Output of a DFT surrogate for known or invented materials (not calculations)

Task: estimate the ML-HSE06 + SOC result for GaN/InN on GaN(10−10).
Answer: estimated energy gap of the first layer 3.27 eV

Task: estimate the ML-HSE06 + SOC result for the interface of GaAsSb (68.75% Sb) with In0.25Al0.6875Ga0.0625As, (001) orientation, at the in-plane lattice constant of GaSb.
Answer: estimated energy gap of the first layer 0.332 eV

Task: estimate the ML-HSE06 + SOC result for the interface of SiSn (6.25% Sn) with SiGe (81.25% Ge), (001) orientation, at the in-plane lattice constant of Si0.75Ge0.25.
Answer: estimated energy gap of the first layer 0.93 eV

Q: What does ML-HSE06 + SOC give for Cd0.9375Mg0.0625S/InP on InP(001)?
A: The estimated energy gap of the first layer is 2.20 eV.

Q: What does ML-HSE06 + SOC give for Al0.1875Ga0.8125Sb/Cd0.9375Mg0.0625Se0.8125Te0.1875 on GaSb(110)?
A: The estimated energy gap of the first layer is 0.80 eV.

Q: What does ML-HSE06 + SOC give for In0.1875Ga0.8125As0.6875Sb0.3125/InAs0.125P0.875 on GaSb(001)?
A: The estimated energy gap of the first layer is 0.228 eV.

Task: estimate the ML-HSE06 + SOC result for the interface of HgMgTe (6.25% Hg) with InAlSb (75% In), (001) orientation, at the in-plane lattice constant of In0.75Al0.25Sb.
Answer: estimated energy gap of the first layer 2.71 eV

Task: estimate the ML-HSE06 + SOC result for the interface of In0.5Al0.5As0.5625Sb0.4375 with InAsP (68.75% P), (001) orientation, at the in-plane lattice constant of InAs.
Answer: estimated energy gap of the first layer 1.02 eV

Task: estimate the ML-HSE06 + SOC result for the interface of ZnSSe (12.5% Se) with AlP, (001) orientation, at the in-plane lattice constant of InP.
Answer: estimated energy gap of the first layer 1.87 eV

Task: estimate the ML-HSE06 + SOC result for the interface of GaAsSb (75% Sb) with GaAsSb (56.25% Sb), (110) orientation, at the in-plane lattice constant of Ge.
Answer: estimated energy gap of the first layer 0.446 eV

Q: What does ML-HSE06 + SOC give for the interface of In0.125Al0.875As0.625Sb0.375 with In0.4375Ga0.5625As0.9375P0.0625, (001) orientation, at the in-plane lattice constant of GaAs?
A: The estimated energy gap of the first layer is 1.20 eV.

Q: What does ML-HSE06 + SOC give for the interface of InAsP (81.25% P) with InAlP (81.25% In), (001) orientation, at the in-plane lattice constant of GaSb?
A: The estimated energy gap of the first layer is 0.79 eV.

Task: estimate the ML-HSE06 + SOC result for the interface of In0.5625Al0.25Ga0.1875As with InAlAs (31.25% In), (001) orientation, at the in-plane lattice constant of GaSb.
Answer: estimated energy gap of the first layer 0.55 eV

Task: estimate the ML-HSE06 + SOC result for the interface of GaAsSb (12.5% Sb) with ZnSe, (110) orientation, at the in-plane lattice constant of Ge.
Answer: estimated energy gap of the first layer 1.07 eV

Task: estimate the ML-HSE06 + SOC result for the interface of GaAs with InGaP (56.25% In), (001) orientation, at the in-plane lattice constant of AlP.
Answer: estimated energy gap of the first layer 1.44 eV

Task: estimate the ML-HSE06 + SOC result for the interface of Si0.375Ge0.5625Sn0.0625 with SiGe (62.5% Ge), (001) orientation, at the in-plane lattice constant of Si0.78125Ge0.21875.
Answer: estimated energy gap of the first layer 0.63 eV

Task: estimate the ML-HSE06 + SOC result for the interface of ZnCdSe (37.5% Zn) with GaSb, (110) orientation, at the in-plane lattice constant of GaSb.
Answer: estimated energy gap of the first layer 1.39 eV

Task: estimate the ML-HSE06 + SOC result for In0.125Al0.875As0.25Sb0.75/In0.125Al0.875As0.125Sb0.875 on InAs0.9375Sb0.0625(001).
Answer: estimated energy gap of the first layer 1.44 eV

Task: estimate the ML-HSE06 + SOC result for In0.8125Al0.1875As0.5P0.5/GaSb on Al0.0625Ga0.9375Sb(001).
Answer: estimated energy gap of the first layer 0.82 eV

Q: What does ML-HSE06 + SOC give for the interface of GaAs with In0.125Al0.5Ga0.375As, (001) orientation, at the in-plane lattice constant of In0.048Ga0.952As?
A: The estimated energy gap of the first layer is 1.27 eV.

Task: estimate the ML-HSE06 + SOC result for In0.1875Ga0.8125As0.25Sb0.75/AlAs0.5625Sb0.4375 on Si(001).
Answer: estimated energy gap of the first layer 0.273 eV

Task: estimate the ML-HSE06 + SOC result for In0.4375Al0.5625As0.4375Sb0.5625/AlAs0.0625Sb0.9375 on In0.125Al0.875Sb(001).
Answer: estimated energy gap of the first layer 0.94 eV

Task: estimate the ML-HSE06 + SOC result for In0.4375Al0.4375Ga0.125As0.25P0.75/InSb on InP(001).
Answer: estimated energy gap of the first layer 1.69 eV

Task: estimate the ML-HSE06 + SOC result for the interface of In0.5Al0.1875Ga0.3125As with InSb, (001) orientation, at the in-plane lattice constant of InP.
Answer: estimated energy gap of the first layer 0.90 eV

Task: estimate the ML-HSE06 + SOC result for the interface of AlGaN (75% Al) with InAlN (37.5% In), (0001) orientation, at the in-plane lattice constant of Al0.4375Ga0.5625N.
Answer: estimated energy gap of the first layer 4.80 eV

Q: What does ML-HSE06 + SOC give for the interface of Zn0.1875Cd0.8125S0.625Se0.375 with ZnMgSe (6.25% Zn), (110) orientation, at the in-plane lattice constant of Zn0.3125Cd0.6875Se?
A: The estimated energy gap of the first layer is 1.75 eV.

Task: estimate the ML-HSE06 + SOC result for the interface of AlAs with In0.125Ga0.875As0.8125P0.1875, (001) orientation, at the in-plane lattice constant of GaAs.
Answer: estimated energy gap of the first layer 1.97 eV

Task: estimate the ML-HSE06 + SOC result for the interface of In0.125Al0.75Ga0.125N with In0.1875Al0.375Ga0.4375N, (0001) orientation, at the in-plane lattice constant of GaN.
Answer: estimated energy gap of the first layer 4.10 eV

Task: estimate the ML-HSE06 + SOC result for In0.4375Al0.1875Ga0.375As/AlSb on InP(001).
Answer: estimated energy gap of the first layer 0.91 eV

Task: estimate the ML-HSE06 + SOC result for the interface of In0.625Ga0.375As0.0625P0.9375 with InAlAs (43.75% In), (001) orientation, at the in-plane lattice constant of GaAs.
Answer: estimated energy gap of the first layer 1.66 eV

Task: estimate the ML-HSE06 + SOC result for the interface of ZnCdSe (37.5% Zn) with In0.5Ga0.5As0.625P0.375, (001) orientation, at the in-plane lattice constant of GaSb.
Answer: estimated energy gap of the first layer 1.42 eV

Task: estimate the ML-HSE06 + SOC result for Zn0.0625Cd0.9375Se/Zn0.4375Cd0.5625S0.5Te0.5 on GaAs0.375P0.625(001).
Answer: estimated energy gap of the first layer 1.25 eV